Properties predicted by machine learning for materials that may not exist

Calculations on a (2-1-11)-oriented trigonal Ca3Fe3Ag surface (P-31m, #162) with ML-LDA yield a workfunction of 3.17 eV.
With ML-r²SCAN, we obtain for amorphous Zr0.61B0.19Si0.17Zn0.03O1.875 (remark: a learned potential made the glass) an ε_s of 15.1.
Calculations on AuVO4 (Cmcm) with ML-r²SCAN yield an electronic contribution to the dielectric constant of 5.16.
With ML-HSE06, we obtain for orthorhombic SrPd2O3 (Cmmm, #65) a predicted band-gap energy of 1.52 eV.
With ML-r²SCAN, we obtain for the (310) surface of ZnAl2SiN4 (Cmc21) an IP of 5.37 eV.
Calculations on monoclinic Ni4Mn2Rh3 (C2/m, #12) with ML-r²SCAN yield a predicted band-gap energy of 0.00 eV.
With ML-r2SCAN+rVV10, we obtain for amorphous Si0.44Ca0.29Zr0.27O1.71 (remark: a learned potential made the glass) a formation energy per atom of -3.30 eV/atom.
Calculations on Ga interstitial migration in cubic CoNi3Ga8 (Pm-3m, #221) (path: the easiest) with ML-r2SCAN on a learned potential's paths yield a diffusion barrier of 0.56 eV.